At the ML-r2SCAN level, a dilute Cr dopant in Ag (#225) shows a heat of solution with respect to the pure elemental solute of 0.70 eV.

At the ML-r2SCAN level, BiO_x-inserted amorphous SiO2/HfO2 at a cation dose of 3.6×10¹⁴ cm⁻² (remark: a learned potential made the glass; this method failed a lab check; the HfO2 is largely crystalline) shows a threshold voltage shift ΔVth of -0.719 V.

At the ML-r2SCAN level, the (1-10) facet of Co6Na8HSi6O26F (#1) shows a surface energy σ of 0.73 J/m2.

At the ML-HSE06 + SOC level, the GaP0.25As0.75/Ga0.0625Al0.9375As heterojunction, pseudomorphic on GaAs(001) (remark: this method failed a lab check) shows a conduction-band edge of Al0.9375Ga0.0625As above that of GaAs0.75P0.25 of -0.02 eV.

At the ML-r²SCAN with HSE06 band edges level, a missing iron atom in Fe3Ba2HP6O22 (#2) (in the growth regime where the defect forms most readily) (remark: further charges may be stable) shows a formation energy (EF = Eg/2) of 3.64 eV.

According to ML-HSE06, the (01-15) facet of InTa2AsS6 (#146) (from the bulk band edges) has a valence band maximum below the vacuum level of 5.77 eV.

According to ML-r2SCAN, In and Te on each other's sites in TeIn (P63/mmc) (charge: 0) has a formation energy of a pair of neighbouring anti-site defects of 3.01 eV.

At the ML-r2SCAN level, a neutral missing ruthenium atom in ZnRu3Y4 (#123) (at the Ru-rich extreme) shows an E_form of 0.61 eV.

According to ML-r2SCAN, amorphous La73Fe27 oxide (remark: a learned potential made the glass) has a dielectric constant κ (static) of 23.4.

At the ML-HSE06 level, ZnCO3 (#62) shows a predicted bandgap of 5.70 eV.

According to ML-r²SCAN+rVV10, cubic sodium bromide (110) covered by tin selenide (100) [Pnma], fit 2 (remark: this method failed a lab check) has an interfacial work of separation of 0.27 J/m2.

At the ML-r2SCAN level, Ga3Al9Mn2 (#227) shows a Drude plasma frequency of 2.69 eV.